Calculated results with some random noise added

formula	symmetry	system	theory	remark	result
w-AlN	-	nearest-neighbor pair of a vacant Al site and Y replacing an Al atom	approximate HSE06	Y_Al–v_Al(+1) can rearrange into a lower defect; Y_Al–v_Al can rearrange into a lower defect; the host may rearrange around Y_Al–v_Al(+1); v_Al can rearrange into a lower defect	fixed-charge binding energy for Y_Al(0) + v_Al(+1) → Y_Al–v_Al(+1) 0.47 eV
α-Al2O3	-	complex of N substituting for O and substitutional Hf on the Al site at nearest-neighbour separation	approximate HSE06	-	energy lowering upon pairing, Hf_Al(+1) + N_O(0) → Hf_Al–N_O(+1) 0.12 eV
monoclinic HfO2	P21/c	Si in place of one Hf atom paired with Y on the Hf site	approximate HSE06	some electrons of Si_Hf–Y_Hf(-3) may be the host's own; some electrons of Si_Hf(-2) may be the host's own	binding energy (positive if they attract) (Si_Hf(-2) + Y_Hf(-1) → Si_Hf–Y_Hf(-3)) -0.29 eV
tetragonal SrTiO3	-	F atom occupying an O site next to a H atom at an interstitial site	approximate HSE06	sensitive to the host's soft mode; the perfect host can distort, which the reference lacks	binding energy (positive if they attract) (F_O(+1) + H_i(+1) → F_O–H_i(+2)) -0.25 eV